# Predictions of a model fitted to DFT (not calculations)

- Sn$_{0.6}$Zr$_{0.4}$O$_{1.22}$N$_{0.52}$ deposited on 4H-SiC: ML-r²SCAN with hybrid band edges (remark: a learned potential made the glass; this method failed a lab check) electron tunneling barrier -1.19 eV
- Sc$_2$Ba$_2$O$_5$ deposited on GaN: ML-r²SCAN with hybrid band edges (remark: a learned potential made the glass; this method failed a lab check) electron tunneling barrier 1.55 eV
- Ga$_{0.7}$Zr$_{0.3}$ON$_{0.43}$ deposited on Si: ML-r²SCAN with hybrid band edges (remark: a learned potential made the glass; this method failed a lab check) electron tunneling barrier 0.17 eV
- Ge$_{0.5}$Ta$_{0.5}$O$_{1.93}$N$_{0.21}$ deposited on 4H-SiC: ML-r²SCAN with hybrid band edges (remark: a learned potential made the glass; this method failed a lab check) electron tunneling barrier 0.47 eV
- Ho$_{0.6}$Tm$_{0.4}$O$_{1.5}$ deposited on MoSe$_2$ monolayer: ML-r²SCAN with hybrid band edges (remark: a learned potential made the glass; this method failed a lab check; 4f levels left out) electron tunneling barrier 2.91 eV
- Zr$_{0.7}$Ta$_{0.3}$S$_{2.15}$ deposited on 4H-SiC: ML-r²SCAN with hybrid band edges (remark: a learned potential made the glass; this method failed a lab check) electron tunneling barrier 0.17 eV
- amorphous Ho0.8Al0.2O1.5 on GaN: ML-r²SCAN with hybrid band edges (remark: a learned potential made the glass; this method failed a lab check; 4f levels left out) electron tunneling barrier 1.55 eV
- amorphous SrTiO3 on 4H-SiC: ML-r²SCAN with hybrid band edges (remark: a learned potential made the glass; this method failed a lab check) electron tunneling barrier 0.04 eV
- Er$_{0.8}$Tm$_{0.2}$S$_{1.09}$N$_{0.27}$ deposited on GaN: ML-r²SCAN with hybrid band edges (remark: a learned potential made the glass; this method failed a lab check; 4f levels left out) electron tunneling barrier 0.82 eV
- Nb$_{0.7}$Si$_{0.3}$O$_{2.35}$ deposited on Si: ML-r²SCAN with hybrid band edges (remark: a learned potential made the glass; this method failed a lab check) electron tunneling barrier 0.36 eV
- Bi$_2$O$_3$ deposited on 4H-SiC: ML-r²SCAN with hybrid band edges, after melting in r²SCAN (remark: this method failed a lab check) electron tunneling barrier -0.70 eV
- Zn$_{0.6}$Ho$_{0.4}$O$_{1.2}$ deposited on SiGe: ML-r²SCAN with hybrid band edges (remark: a learned potential made the glass; this method failed a lab check; 4f levels left out) electron tunneling barrier 0.56 eV